Properties predicted by machine learning for known or invented materials

Task: estimate the ML-r2SCAN result for RhO2 on a Ga2AsP(001) substrate.
Answer: interface energy E_int -2.67 J/m2

Task: estimate the ML-r2SCAN+U result for Zr3Te8O22 (space group P-1).
Answer: conduction-band effective mass 2.50 m₀